Estimates from a network trained on simulations (not simulated directly):

Task: estimate the ML-r²SCAN+rVV10 result for cubic PtSn2 (111)/fcc Au (111).
Answer: contact potential -0.95 eV

Task: estimate the ML-r²SCAN+rVV10 result for cubic Ir (111)/tetragonal CuAu (101).
Answer: contact potential 0.53 eV

Task: estimate the ML-r²SCAN+rVV10 result for fcc Ag (111)/cubic HfC (100).
Answer: contact potential 0.33 eV

Q: What does ML-r²SCAN+rVV10 give for hexagonal V2AlC (0001)/hexagonal Pm (0001)?
A: The contact potential is 1.52 eV.